Estimated by a model fitted to DFT

crystal & theory & remark & work of separation [J/m²] \\
\hline
Fm-3m TaN(100) on R-3m NaHF2(11-20) & ML-predicted r²SCAN+rVV10 & this method failed a lab check: work of separation & 0.63 \\
P63/mmc LaSeF(10-10) on P-1 Nb2Se9(001) & ML-predicted r²SCAN+rVV10 & - & 0.35 \\
Pm-3n V3Ge(100) on Fm-3m MgO(100) & ML-predicted r²SCAN+rVV10 & this method failed a lab check: work of separation & 1.19 \\
film of cubic Ca(100) on cubic ScSe(100) & ML-predicted r²SCAN+rVV10 & - & 1.11 \\
film of rock-salt NdSb(100) on zircon-type HfSiO4(110) & ML-predicted r²SCAN+rVV10 & this method failed a lab check: work of separation & 0.69 \\
film of bcc Ta(110) on cubic PbSe(111) & ML-predicted r²SCAN+rVV10 & this method failed a lab check: work of separation & 2.55 \\
film of CsCl-type TlCl(100) on cubic RbF(100) & ML-predicted r²SCAN+rVV10 & - & 0.26 \\
Rh(001) bonded to TiO2(110) (brookite type) & ML-predicted r²SCAN+rVV10 & this method failed a lab check: a work of adhesion's change between two substrates & 1.59 \\
film of hexagonal NbAu2(10-10) on rock-salt HoN(100) & ML-predicted r²SCAN+rVV10 & this method failed a lab check: work of separation & 3.02 \\
film of tetragonal Li2CN2(101) on rhombohedral InSe(0001) & ML-predicted r²SCAN+rVV10 & - & 0.3 \\
film of cubic Ni3Ge(110) on anti-PbCl2-type Cs2S(100) & ML-predicted r²SCAN+rVV10 & this method failed a lab check: work of separation & 0.58 \\
film of trigonal Ta2C(0001) on rhombohedral MgPSe3(0001) & ML-predicted r²SCAN+rVV10 & this method failed a lab check: work of separation & 2.8 \\